According to ML-r²SCAN+rVV10 with HSE06 band edges, an orthorhombic YF₃(111)/cubic GaSb(111)A junction, fit 2 has a hole barrier from YF₃ into GaSb of -6.81 eV.

According to ML-RPBE, the (011) surface of Ba₂GeSi (Amm2, #38) has a RPBE ΔE_ads(*N) of -0.45 eV.

According to ML-r²SCAN+U and HSE06, Mg₂OsRuO₈ (P2/c, #13) has an electronic part of the relative permittivity (ε_el) of 7.95.

At the ML-HSE06 level, Rb2Ga4SnTeSe6 (P1) shows an electronic part of the relative permittivity (ε_el) of 5.82.

At the ML-r²SCAN+rVV10 level, La₁₂Dy₈As₆P₃S₉ (F-43m, #216) shows a ħω_p of 2.91 eV.

According to ML-r2SCAN, non-crystalline La₁₃.₂Ti₁₁.₂Ta₉.₅O₆₆ (remark: a learned potential made the glass) has an ε_s of 23.2.

At the ML-HSE06 level, Ba4Ti2Be2GeAs8 (P-1) shows an estimated band gap E_g of 0.59 eV.

At the ML-r²SCAN+rVV10 with HSE06 band edges level, a cubic Sc₄C₃(110)/cubic SrTiO₃(110) junction shows a hole barrier from Sc₄C₃ into SrTiO₃ of 3.42 eV.

According to ML-HSE06 + SOC, the Al₀.₉₃₇₅Ga₀.₀₆₂₅As₀.₇₅P₀.₂₅/AlAs₁₋ₓPₓ (x = 0.375) interface (substrate: GaP₀.₉₃₇₅Sb₀.₀₆₂₅(001)) (remark: this method failed a lab check) has a hole barrier from Al₀.₉₃₇₅Ga₀.₀₆₂₅As₀.₇₅P₀.₂₅ into AlAs₀.₆₂₅P₀.₃₇₅ of 0.12 eV.

At the ML-r2SCAN level, TiRh₃ on Si(100) shows a γ_int of -1.00 J m-2.

According to ML-r2SCAN, the (213) surface of ScAl₂Ge (I4/mmm, #139) has a vacuum work function of 4.01 eV.

According to ML-r²SCAN+rVV10 with HSE06 band edges, a half-Heusler LiAlSi(110)/orthorhombic Sc₂S₃(001) junction has a hole barrier from LiAlSi into Sc₂S₃ of 1.78 eV.